Machine-learning estimates, not calculations

Formula & Method & Remark & Work of separation [J/m²] \\
\hline
YbSi2(10-11)/Hf(10-11) & estimated r²SCAN+rVV10 & - & 2.9 \\
R-3m Ba3As2O8(0001) on R-3 ZnSnF6(01-12) & estimated r²SCAN+rVV10 & - & 0.3 \\
Ag(111)/Ti2O3(0001) & estimated r²SCAN+rVV10 & - & 1.7 \\
LaFeO3(100)/GaSb(110) & estimated r²SCAN+rVV10 & - & 0.7 \\
PrHg(111)/TiB2(0001) & estimated r²SCAN+rVV10 & - & 3.6 \\
ZrN(100)/CaZnF4(001) & estimated r²SCAN+rVV10 & this method failed a lab check: work of separation & 1.4 \\
Pm-3m Sr3BiN(110) on Fdd2 Au2O3(010) & estimated r²SCAN+rVV10 & - & 2.6 \\
PaIr3(110)/TaS2(0001) & estimated r²SCAN+rVV10 & - & 2.4 \\